Rough figures, taken from calculations and perturbed at random

4H-SiC in P63mc, B on C's site next to a vacancy of C | approximate HSE06 | binding energy in the neutral charge state 2.03 eV
diamond cubic Si, Ga in place of one Si atom next to a S atom occupying a Si site | approximate HSE06 | distance of the +1/0 level below the conduction band 0.39 eV
wurtzite AlN, nearest-neighbour configuration of one Ga atom in place of a host Al atom and Hf occupying one Al site | approximate HSE06 | charge-neutral pair binding energy 0.14 eV
monoclinic HfO2, interstitial O next to interstitial O | approximate HSE06 (remark: O_i–O_i(0) is lower with its parts further apart) | binding energy (positive if they attract) (between neutral defects) -0.41 eV
bulk hexagonal BN, first-neighbour pair formed by the H interstitial and O at a site normally held by N | approximate HSE06 | E_B (neutral) 4.23 eV
germanium, silicon on the germanium site paired with interstitial lithium | approximate HSE06 | binding energy (positive if they attract) (Si_Ge(0) + Li_i(+1) → Si_Ge–Li_i(+1)) -0.24 eV
wurtzite GaN, complex of the Mn_Ga substitutional defect and C at a site normally held by N at nearest-neighbour separation | approximate HSE06 | energy released by the reaction C_N(0) + Mn_Ga(+1) → C_N–Mn_Ga(+1) 1.44 eV
zircon, ZrSiO4, O vacancy beside Al in place of one Si atom | approximate HSE06 | binding energy (attraction positive) for Al_Si(0) + v_O(+2) → Al_Si–v_O(+2) 0.88 eV
zinc-blende GaAs, Se_As-H_i pair | approximate HSE06 | binding energy for all-neutral constituents 1.66 eV
zinc-blende InP in F-43m, complex of Cd replacing an In atom and substitutional Si on the In sublattice | approximate HSE06 | Fermi-level-dependent binding energy at the valence band's top 0.21 eV
bixbyite In2O3, Ti_In-V_In complex | approximate HSE06 | binding energy, neutral complex from neutral partners 1.14 eV
GeO2 in P42/mnm, W atom at an interstitial site in the +3 charge state, rutile, unpaired electrons: 1 | approximate HSE06 | kinetic barrier to long-range diffusion (along [0 0 1]) 1.67 eV
β-Si3N4, Si vacancy | approximate HSE06 (remark: v_Si can rearrange into a lower defect) | transition level below conduction band (-1/-2) 4.01 eV
hafnon, HfSiO4, substitutional P on the Si sublattice beside N on the O site | approximate HSE06 | binding energy (attraction positive) for N_O(0) + P_Si(+1) → N_O–P_Si(+1) 0.7 eV
zinc-blende SiGe in F-43m, B on Ge's site next to interstitial O, an ordered alloy | approximate HSE06 | charge-neutral pair binding energy 0.52 eV
rutile TiO2, nearest-neighbour configuration of Ga substituting for Ti and a single O vacancy | approximate HSE06 (remark: sensitive to the host's soft mode) | binding energy associated with Ga_Ti(-1) + v_O(+1) → Ga_Ti–v_O(0) 0.63 eV